C6H4CuNO2 (space group Fdd2, no. 43) was studied in ML-r2SCAN+rVV10 (remark: without LO-TO splitting), where its highest Γ-point phonon frequency equals 3214 cm-1.

Within ML-DFT (r2SCAN), the zirconium yttrium nitride Zr3YN (space group Cmcm, no. 63) (remark: without LO-TO splitting) is found to have a highest Γ-point phonon frequency of 456 cm-1.

Ra2CuWO6 (space group I4/mmm) was studied in ML-r2SCANh (remark: without LO-TO splitting), where its highest Γ-point phonon frequency equals 818 cm-1.

the rhenium phosphide ReP4 (space group Pbca, no. 61) was studied in ML-r2SCAN+rVV10 (remark: without LO-TO splitting), where its highest Γ-point phonon frequency equals 539 cm-1.